In0.5625Al0.4375As0.75Sb0.25/Mg0.9375Hg0.0625Se heterojunction, (110) orientation, at the in-plane lattice constant of InAs
functional: ML-HSE06 + spin-orbit coupling
remark: this method failed a lab check
conduction band discontinuity ΔE_c (positive if higher in the second layer): 0.36 eV

GaAs/Al0.625In0.375As heterojunction, (001) orientation, at the in-plane lattice constant of GaAs
functional: ML-HSE06 + spin-orbit coupling
remark: this method failed a lab check
conduction band discontinuity ΔE_c (positive if higher in the second layer): 0.22 eV

Al0.5625Ga0.4375N/Cd0.25Zn0.75O on Al0.1875Ga0.8125N(0001)
functional: ML-HSE06 + spin-orbit coupling
remark: this method failed a lab check
conduction band discontinuity ΔE_c (positive if higher in the second layer): -1.57 eV

GaAs/GaAs0.6875P0.3125 on Hg0.5Zn0.5S(001)
functional: ML-HSE06 + spin-orbit coupling
remark: this method failed a lab check
conduction band discontinuity ΔE_c (positive if higher in the second layer): 0.18 eV

In0.5Ga0.5As/In0.1875Ga0.8125As0.625Sb0.375 on InP(001)
functional: ML-HSE06 + spin-orbit coupling
remark: this method failed a lab check
conduction band discontinuity ΔE_c (positive if higher in the second layer): 0.26 eV

In0.375Al0.625As0.625Sb0.375/Zn0.5625Cd0.4375Se0.9375Te0.0625 heterojunction, (001) orientation, at the in-plane lattice constant of InP
functional: ML-HSE06 + spin-orbit coupling
remark: this method failed a lab check
conduction band discontinuity ΔE_c (positive if higher in the second layer): -0.62 eV

GaAs/AlSb0.375P0.625 heterojunction, (001) orientation, at the in-plane lattice constant of Ge
functional: ML-HSE06 + spin-orbit coupling
remark: this method failed a lab check
conduction band discontinuity ΔE_c (positive if higher in the second layer): -0.02 eV

Al0.875Ga0.125As/In0.6875Ga0.3125P on GaAs(110)
functional: ML-HSE06 + spin-orbit coupling
remark: this method failed a lab check
conduction band discontinuity ΔE_c (positive if higher in the second layer): -0.16 eV

Zn0.875Mg0.125S0.6875Se0.25Te0.0625/In0.625Al0.3125Ga0.0625P on GaP(001)
functional: ML-HSE06 + spin-orbit coupling
remark: this method failed a lab check
conduction band discontinuity ΔE_c (positive if higher in the second layer): -0.16 eV

In0.4375Al0.5625As0.375Sb0.625/In0.625Al0.1875Ga0.1875As0.5Sb0.5 heterojunction, (001) orientation, at the in-plane lattice constant of GaSb
functional: ML-HSE06 + spin-orbit coupling
remark: this method failed a lab check
conduction band discontinuity ΔE_c (positive if higher in the second layer): -0.50 eV

Hg0.0625Zn0.1875Mg0.75S0.625Te0.375/Ga0.3125In0.6875As heterojunction, (110) orientation, at the in-plane lattice constant of InP
functional: ML-HSE06 + spin-orbit coupling
remark: this method failed a lab check
conduction band discontinuity ΔE_c (positive if higher in the second layer): -0.91 eV

ZnTe/Ga0.0625Al0.9375Sb heterojunction, (001) orientation, at the in-plane lattice constant of Al0.75Ga0.25Sb
functional: ML-HSE06 + spin-orbit coupling
remark: this method failed a lab check
conduction band discontinuity ΔE_c (positive if higher in the second layer): -0.03 eV

Ga0.5625In0.4375As/InP0.75As0.25 heterojunction, (110) orientation, at the in-plane lattice constant of GaAs
functional: ML-HSE06 + spin-orbit coupling
remark: this method failed a lab check
conduction band discontinuity ΔE_c (positive if higher in the second layer): 0.06 eV

Ge/In0.1875Al0.6875Ga0.125P heterojunction, (001) orientation, at the in-plane lattice constant of GaAs
functional: ML-HSE06 + spin-orbit coupling
remark: this method failed a lab check
conduction band discontinuity ΔE_c (positive if higher in the second layer): -0.15 eV

In0.0625Al0.125Ga0.8125N/Zn0.625Mg0.375O heterojunction, (0001) orientation, at the in-plane lattice constant of GaN
functional: ML-HSE06 + spin-orbit coupling
remark: this method failed a lab check
conduction band discontinuity ΔE_c (positive if higher in the second layer): 0.18 eV

GaAs0.875Sb0.125/Al0.8125Ga0.1875As0.5P0.5 on Al0.0625Ga0.9375As(110)
functional: ML-HSE06 + spin-orbit coupling
remark: this method failed a lab check
conduction band discontinuity ΔE_c (positive if higher in the second layer): 0.06 eV